Estimates, from a fitted model

# ML-estimated θ_D [kelvin]; ML-estimated thermal expansion coefficient [ppm/°C]; ML-estimated bulk modulus B [gigapascals]; ML-estimated formation enthalpy [eV/at.]; ML-estimated total thermal conductivity [W/(m K)]
Gd3In5 194, 16.5, 62, -0.62, 12.4
NbTiSi 495, 8.2, 170, -0.73, 21.9
Ga41Co8 315, 16.8, 100, -0.20, 20.1
BaCaBeAs2 287, 13.8, 50, -1.04, 1.62
SbLiNi2 307, 17.5, 120, -0.39, 44.8
Mn3.31Al0.69 (space group P63/mmc) 450, 18.4, 120, -0.14, 9.0
Mn2Ti0.75Ge0.25S6 333, 13.2, 48, -0.88, 2.89
Sb1.5Al0.5Te3 167, 18.1, 33, -0.26, 0.71